Machine-learning estimates, not calculations

{"formula": "bixbyite Sc2O3", "case": "barium atom occupying a scandium site next to interstitial cobalt", "xc": "estimated HSE06", "energy lowering upon pairing, Ba_Sc(-1) + Co_i(+2) → Ba_Sc–Co_i(+1) [eV]": 0.73}
{"formula": "rhombohedral LaAlO3", "case": "Cl on O's site next to Mg on Al's site", "xc": "estimated HSE06", "binding energy of the 0 complex [eV]": 0.42}
{"formula": "crystalline InGaZnO4, with Ga and Zn ordered in rows", "case": "complex of Si in place of one Zn atom and a V_Ga vacancy", "xc": "ML-predicted HSE06", "remark": "shallow levels aren't counted", "ε(+2/0) above the valence band maximum [eV]": 1.04}
{"formula": "hexagonal lanthanum(III) oxide", "sg": "P-3m1", "case": "Ni interstitial defect adjacent to a vanadium interstitial defect", "xc": "estimated HSE06", "binding energy (positive if they attract) (Ni_i(0) + vanadium_i(+1) → Ni_i–vanadium_i(+1)) [eV]": 0.49}
{"formula": "TiN", "case": "Ta_N-V_N pair, rock-salt", "xc": "ML-estimated r2SCAN", "migration barrier [eV]": 3.95}
{"formula": "2H-WSe2", "sg": "P63/mmc", "case": "P_Se substitutional defect and a single Hf atom replacing W side by side", "xc": "ML-predicted HSE06", "remark": "shallow levels aren't counted", "E(-1/-2) − E_VBM [eV]": 0.69}
{"formula": "m-HfO2", "case": "In_Hf-N_i pair", "xc": "estimated HSE06", "binding energy in the neutral charge state [eV]": 2.53}
{"formula": "SiC", "case": "Lu_C + V_C complex with charge +3, 4H", "xc": "ML-estimated r2SCAN", "hopping barrier for long-range diffusion [eV]": 4.51}
{"formula": "h-BN", "sg": "P63/mmc", "case": "B on the N sublattice immediately neighbouring one Se atom in place of a host N atom", "xc": "surrogate HSE06", "binding energy at E_F = mid-gap [eV]": 0.86}
{"formula": "bixbyite In2O3", "sg": "Ia-3", "case": "Be_In-Br_O pair", "xc": "ML-HSE06", "association energy for Be_In(+1) + Br_O(+2) → Be_In–Br_O(+3) [eV]": 1.61}
{"formula": "Si-I", "case": "single Ni interstitial and Mo substituting for Si on neighbouring sites", "xc": "surrogate HSE06", "binding energy for all-neutral constituents [eV]": 0.16}
{"formula": "monoclinic ZrO2", "case": "Cu_Zr-Ga_Zr complex", "xc": "estimated HSE06", "remark": "shallow levels aren't counted", "energy of the -1/-2 transition below the conduction band bottom [eV]": 3.79}
{"formula": "β-Ga2O3", "case": "vacancy left by a missing Ga atom adjacent to a single Li atom replacing Ga", "xc": "ML-predicted HSE06", "remark": "shallow levels aren't counted", "E(+2/+1) − E_VBM [eV]": 0.76}
{"formula": "2H-AlN", "case": "one Mo atom in place of a host Al atom and one I atom in place of a host N atom side by side", "xc": "ML-estimated HSE06", "remark": "shallow levels aren't counted", "ε(+3/+2) − E_V [eV]": 1.95}
{"formula": "α-Al2O3", "sg": "R-3c", "case": "F on the O site beside Ca at an Al site", "xc": "ML-HSE06", "remark": "shallow levels aren't counted", "ε(+1/0) above the valence band maximum [eV]": 0.66}
{"formula": "β-Si3N4", "case": "Nb_Si-Sc_Si complex", "xc": "surrogate HSE06", "Fermi-level-dependent binding energy at the valence band's top [eV]": 0.37}
{"formula": "cassiterite (SnO2)", "case": "silicon in place of one tin atom paired with a V_Sn vacancy", "xc": "estimated HSE06", "remark": "shallow levels aren't counted", "E(+2/+1) − E_VBM [eV]": 0.02}
{"formula": "zinc-blende SiGe", "case": "single B atom replacing Si and the Cd-on-Ge substitution side by side, an ordered alloy", "xc": "ML-HSE06", "complex binding energy for total charge -1 [eV]": 0.32}
{"formula": "quartz (SiO2)", "sg": "P3221", "case": "vacancy of Si next to interstitial K", "xc": "ML-predicted HSE06", "reaction energy gain for v_Si(-2) + K_i(+1) → v_Si–K_i(-1) [eV]": 4.57}
{"formula": "GaSb", "case": "+2 state of C(i), zinc-blende", "xc": "ML-estimated r2SCAN", "migration energy [eV]": 0.65}
{"formula": "wurtzite GaN", "sg": "P63mc", "case": "Ni on Ga's site next to interstitial H", "xc": "ML-predicted HSE06", "binding energy (positive if they attract) (Ni_Ga(0) + H_i(+1) → Ni_Ga–H_i(+1)) [eV]": 0.51}
{"formula": "wurtzite ZnO", "case": "chromium interstitial paired with a H_i interstitial", "xc": "ML-HSE06", "remark": "shallow levels aren't counted", "+2/+1 charge-state transition energy above the VBM [eV]": 1.65}
{"formula": "zircon-type HfSiO4", "case": "one Si atom in place of a host Hf atom directly beside substitutional W on the Si site", "xc": "ML-HSE06", "binding energy at E_F = the valence band's top [eV]": -0.36}
{"formula": "cubic Y2O3", "sg": "Ia-3", "case": "Ca on Y's site next to Sc on Y's site", "xc": "ML-predicted HSE06", "remark": "shallow levels aren't counted", "(+1/0) level measured from the valence band maximum [eV]": 0.62}